{"compound": "ZrNi2Ga on InAlAs2(001)", "method": "ML-r2SCAN with HSE06 band edges", "remark": "this method failed a lab check", "electron barrier height [eV]": 0.4}
{"compound": "Mo3Os on 4H-SiC(0001)", "method": "ML-r2SCAN with HSE06 band edges", "remark": "this method failed a lab check", "electron barrier height [eV]": 1.2}
{"compound": "RuGa/CdS(0001) metal-semiconductor junction", "method": "ML-r2SCAN with HSE06 band edges", "remark": "this method failed a lab check", "electron barrier height [eV]": 0.2}
{"compound": "MoB/SiGe(110) metal-semiconductor junction", "method": "ML-r2SCAN with HSE06 band edges", "remark": "this method failed a lab check", "electron barrier height [eV]": 0.6}
{"compound": "ZrCr2/SiGe(001) metal-semiconductor junction", "method": "ML-r2SCAN with HSE06 band edges", "remark": "this method failed a lab check", "electron barrier height [eV]": 0.5}
{"compound": "Nb3Ga/GaAs(001) metal-semiconductor junction", "method": "ML-r2SCAN with HSE06 band edges", "remark": "this method failed a lab check", "electron barrier height [eV]": 0.6}
{"compound": "ScB2 on AlN(10-10)", "method": "ML-r2SCAN with HSE06 band edges", "remark": "this method failed a lab check", "electron barrier height [eV]": 2.6}
{"compound": "YGa/In2AsP(001) metal-semiconductor junction", "method": "ML-r2SCAN with HSE06 band edges", "remark": "this method failed a lab check", "electron barrier height [eV]": -0.3}
{"compound": "Mg/AlGaN2(0001) metal-semiconductor junction", "method": "ML-r2SCAN with HSE06 band edges", "remark": "this method failed a lab check", "electron barrier height [eV]": 1.2}
{"compound": "Hf2Cu on diamond(111)", "method": "ML-r2SCAN with HSE06 band edges", "remark": "this method failed a lab check", "electron barrier height [eV]": 4.1}
{"compound": "LaCu2/AlAs(001) metal-semiconductor junction", "method": "ML-r2SCAN with HSE06 band edges", "remark": "this method failed a lab check", "electron barrier height [eV]": 0.5}
{"compound": "Fe3Si/Ge(110) metal-semiconductor junction", "method": "ML-r2SCAN with HSE06 band edges", "remark": "this method failed a lab check", "electron barrier height [eV]": 0.5}